Surrogate-model predictions

With ML-predicted HSE06, we obtain for a complex of cadmium substituting for hafnium and a vanadium interstitial defect in monoclinic hafnia an association energy (Cd_Hf[2-] + vanadiumᵢ[2+] -> (Cd_Hf-vanadiumᵢ)[0], positive means attraction) of 1.66 eV.

Calculations on Sr on the Ge sublattice in the first coordination shell of the Ga_Si substitutional defect in zinc-blende SiGe [F-43m] (an ordered alloy) with ML-HSE06 yield a binding energy (positive if they attract) (Ga_Si(-1) + Sr_Ge(+1) → Ga_Si–Sr_Ge(0)) of 0.77 eV.